At the ML-r2SCAN level, AlAu2Se4 [Cmmm] shows a resistivity times mean free path of 29.5 ×10⁻¹⁶ Ω m².
At the ML-r2SCAN level, B2Os2Sc [Fddd] shows a resistivity times mean free path of 28.5 ×10⁻¹⁶ Ω m².
At the ML-r2SCAN level, LuPd6Te [P4/mmm] shows a resistivity times mean free path of 17.9 ×10⁻¹⁶ Ω m².
According to ML-r2SCAN, TiV6Al [Amm2] has a resistivity times mean free path of 18.4 ×10⁻¹⁶ Ω m².
According to ML-r2SCAN, Co3Ga3Zn [Pmm2] has a resistivity times mean free path of 23.6 ×10⁻¹⁶ Ω m².
At the ML-r2SCAN level, Al3Nb4 [P6/mmm] shows a resistivity times mean free path of 12.5 ×10⁻¹⁶ Ω m².
According to ML-r²SCAN+rVV10, Y8AgBi16Pd7 [C222] has a resistivity times mean free path of 24.0 ×10⁻¹⁶ Ω m².
According to ML-r2SCAN, Ga7Hf9In8Sc3 [C2/m] has a resistivity times mean free path of 30.0 ×10⁻¹⁶ Ω m².
According to ML-r2SCAN, Ba2GePt6Sn [C2/m] has a resistivity times mean free path of 29.2 ×10⁻¹⁶ Ω m².
According to ML-r2SCAN, AuCoPaSb2 [I-4m2] has a resistivity times mean free path of 38.8 ×10⁻¹⁶ Ω m².
According to ML-r2SCAN, In2Mg4Ni9Zr3 [R3m] has a resistivity times mean free path of 15.5 ×10⁻¹⁶ Ω m².
According to ML-r2SCAN, Hf3LaMgN6Sc [I-4m2] has a resistivity times mean free path of 19.4 ×10⁻¹⁶ Ω m².
According to ML-r²SCAN+rVV10, Cd2EuP2 [P-3m1] has a resistivity times mean free path of 352 ×10⁻¹⁶ Ω m².
At the ML-r2SCAN level, LaZnIn2 [Cmcm] shows a resistivity times mean free path of 26.0 ×10⁻¹⁶ Ω m².
At the ML-r2SCAN level, PdSn2V6 [P-62m] shows a resistivity times mean free path of 36.2 ×10⁻¹⁶ Ω m².
According to ML-r2SCAN, AgAu2La2 [P4/mbm] has a resistivity times mean free path of 14.7 ×10⁻¹⁶ Ω m².
According to ML-r2SCAN, Ca2Hf2Si2C [C2/m] has a resistivity times mean free path of 37.6 ×10⁻¹⁶ Ω m².
At the ML-r2SCAN level, Pd2VY5 [I4/mcm] shows a resistivity times mean free path of 33.3 ×10⁻¹⁶ Ω m².
At the ML-r2SCAN level, FeHfMnZr [F-43m] shows a resistivity times mean free path of 8.6 ×10⁻¹⁶ Ω m².
According to ML-r2SCAN, Ga3Sr5 [I4/mcm] has a resistivity times mean free path of 43.9 ×10⁻¹⁶ Ω m².
At the ML-r²SCAN+rVV10 level, AsB2Y6 [C2/m] shows a resistivity times mean free path of 38.7 ×10⁻¹⁶ Ω m².
At the ML-r2SCAN level, Ba5Mg6Sc [Immm] shows a resistivity times mean free path of 26.7 ×10⁻¹⁶ Ω m².
At the ML-r2SCAN level, Co5Ta11 [Pm] shows a resistivity times mean free path of 21.8 ×10⁻¹⁶ Ω m².
According to ML-r2SCAN, Ag2LaZn4 [I4/mmm] has a resistivity times mean free path of 16.7 ×10⁻¹⁶ Ω m².
According to ML-r²SCAN+rVV10, BrSn2Sr4Te [Cmcm] has a resistivity times mean free path of 63.3 ×10⁻¹⁶ Ω m².
According to ML-r2SCAN, Au2ErTm [P21/m] has a resistivity times mean free path of 18.0 ×10⁻¹⁶ Ω m².
According to ML-r2SCAN, Ga2Ge2Mg [P4/mbm] has a resistivity times mean free path of 13.7 ×10⁻¹⁶ Ω m².
According to ML-r2SCAN, Mn2ScSi4Y4 [I4/mmm] has a resistivity times mean free path of 42.1 ×10⁻¹⁶ Ω m².
According to ML-r2SCAN, Ag3Al5Fe4Pd2Sr2 [P1] has a resistivity times mean free path of 26.9 ×10⁻¹⁶ Ω m².
According to ML-r2SCAN, Pt7Sb2Sn [I4/mmm] has a resistivity times mean free path of 22.2 ×10⁻¹⁶ Ω m².
At the ML-r2SCAN level, Ga3NiPd4Zr16 [Ibam] shows a resistivity times mean free path of 27.2 ×10⁻¹⁶ Ω m².
At the ML-r2SCAN level, ordered Nb2Ga0.5Al0.5 [P4/mmm] shows a resistivity times mean free path of 13.0 ×10⁻¹⁶ Ω m².